Formula & Method & Remark & Shift in threshold voltage [V] \\
\hline
stack with a mixed oxide of calcium (75%) and barium (25%) between amorphous SiO$_{2}$ and amorphous HfO$_{2}$ & ML-r2SCAN & a learned potential made the glass; this method failed a lab check; the HfO2 is largely crystalline & -1.045 \\